Predictions of a model fitted to DFT for real and hypothetical materials:

ML-r2SCAN meta-GGA predicts that Hf<sub>2</sub>RhIn(001) [P4/mmm] has a specific surface energy of 1.54 J m-2. ML-r2SCAN+U and HSE06 predicts that Y<sub>2</sub>Mg<sub>3</sub>Mn<sub>5</sub>InO<sub>13</sub> [P2<sub>1</sub>/c] has an ε<sub>s</sub> of 17.0. ML-r2SCAN+rVV10 gives amorphous B-Si-Al-O (cation ratio B:Si:Al = 51:37:12) (remark: a learned potential made the glass) a mass per unit volume of 2.05 g/cm^3. ML-r2SCAN+rVV10 with HSE06 band edges predicts that 1L GaSe in contact with Ni (111) (remark: this method failed a lab check) has an n-type SBH of 0.86 eV. ML-HSE06 hybrid DFT predicts that MgInGa3AsSe5 [R3m] has an estimated VBM–CBM gap of 0.12 eV. ML-r2SCAN+rVV10 with HSE06 band edges gives the NaI (110) (Fm-3m)/AlInP<sub>2</sub> (112) (P-4m2) [zincblende (110)] heterojunction a VBO (film relative to the substrate) of -1.27 eV. ML-r2SCAN meta-GGA predicts that amorphous Mo58Al31La11 oxide (remark: a learned potential made the glass) has an ε(0) of 11.0. ML-r2SCAN meta-GGA gives largely disordered NiZr on amorphous Al2O3 (remark: a learned potential made the glass) a work of separation with slabs frozen at the interface geometry of 3.82 J m-2. ML-r2SCAN+rVV10 with HSE06 band edges gives Ir (001) on top of Nb<sub>2</sub>O<sub>5</sub> (100) (B-type pentoxide structure) an n-type SBH of 0.94 eV. ML-r2SCAN meta-GGA gives DyRhMn [P-62m] (remark: 4f levels left out) an estimated VBM–CBM gap of 0.00 eV. ML-DFT (PBEsol) predicts that Ta<sub>6</sub>SnSb [Pm-3] has an estimated VBM–CBM gap of 0.00 eV. ML-r2SCAN meta-GGA gives TiPd<sub>4</sub>Au<sub>3</sub> [I4/mmm] a B<sub>0</sub> of 176 GPa. ML-r2SCAN with hybrid band edges gives a-Be<sub>0.7</sub>Ho<sub>0.3</sub>O<sub>1.15</sub>/GaN (remark: a learned potential made the glass; this method failed a lab check; 4f levels left out) a CBO (insulator relative to the semiconductor) of 2.24 eV. ML-r2SCANh gives Rb6Mo2O9 [Fm-3m] a formation energy of -1.99 eV per atom. an ML model of a learned potential gives amorphous Y<sub>23.9</sub>Si<sub>17.3</sub>O<sub>35.3</sub>N<sub>23.5</sub> a density (d) of 4.38 g/cm^3. ML-r2SCAN+rVV10 with HSE06 band edges gives Ru<sub>7</sub>B<sub>3</sub> (10-10) (P6<sub>3</sub>mc) on a Ge (100) (Fd-3m) substrate (remark: this method failed a lab check) an n-type SBH of 0.61 eV. ML-r2SCAN+rVV10 predicts that amorphous Sc-Ta-Ge-O (cation ratio Sc:Ta:Ge = 64:30:6) (remark: a learned potential made the glass) has a Young's modulus of elasticity of 123 GPa. ML-r2SCAN meta-GGA predicts that La3Se4 on N-terminated diamond(111) has an interfacial energy of 3.84 J m-2. ML-r2SCAN meta-GGA gives As<sub>2</sub>SO<sub>6</sub>(110) [P4<sub>3</sub>] an E<sub>vac</sub> − E<sub>VBM</sub> of 7.54 eV. ML-r2SCAN meta-GGA predicts that GdNiGe [Pnma] has an unscreened plasma frequency of 3.06 eV. ML-r2SCAN meta-GGA gives the (010) surface of Ti3TaN2 [P21/m] a workfunction of 3.50 eV. ML-HSE06 + spin-orbit coupling predicts that Zn<sub>0.4375</sub>Mg<sub>0.5625</sub>S<sub>0.5625</sub>Te<sub>0.4375</sub>/In<sub>0.5</sub>Al<sub>0.125</sub>Ga<sub>0.375</sub>As on a (001) AlAs<sub>0.625</sub>P<sub>0.375</sub> substrate (remark: this method failed a lab check) has a CBO (second layer relative to the first layer) of -0.65 eV. ML-r2SCAN meta-GGA gives Na<sub>5</sub>Mn<sub>4</sub>O<sub>10</sub> [P2<sub>1</sub>/c] an ion-clamped dielectric constant (r²SCAN) of 4.76. ML-r2SCAN meta-GGA gives the (105) surface of Ti4Nb4Sn3Mo [I4mm] a specific surface energy of 1.86 J m-2. ML-HSE06 hybrid DFT predicts that SrAgSbO<sub>4</sub>(001) [P-1] (from the bulk band edges) has an E<sub>vac</sub> − E<sub>VBM</sub> of 5.48 eV. ML-r2SCAN+rVV10 gives Mg<sub>2</sub>ZnS<sub>3</sub> [Cc] a formation energy of -1.41 eV per atom. ML-r2SCAN+rVV10 predicts that Pnnm CuSe2(101) on F-43m BP(110) (remark: this method failed a lab check) has an ideal work of separation of 1.26 J m-2. ML-HSE06 hybrid DFT predicts that SnGeO<sub>3</sub> [R-3] has an estimated VBM–CBM gap of 2.97 eV. ML-r2SCAN+rVV10 gives amorphous SiC<sub>3.067</sub>N<sub>2.6</sub> (2.998 g/cc) (remark: a learned potential made the glass) a Young's modulus of elasticity of 351 GPa. ML-r2SCAN+rVV10 gives Sr<sub>2</sub>PdO<sub>3</sub> (001) (Immm) deposited on CuInS<sub>2</sub> (110) (I-42d) (remark: this method failed a lab check) an ideal work of separation of 0.73 J m-2. ML-r2SCAN meta-GGA predicts that MgGeF6 [Fm-3m] has an electronic contribution to the dielectric constant of 1.91. ML-r2SCAN+rVV10 with HSE06 band edges gives interstitial C in CsErZnTe<sub>3</sub> [Cmcm] (in the growth that favours it most) (remark: further charges may be stable) a ΔH<sub>f</sub> (E<sub>F</sub> = E<sub>VBM</sub> + E<sub>g</sub>/2) of 4.25 eV.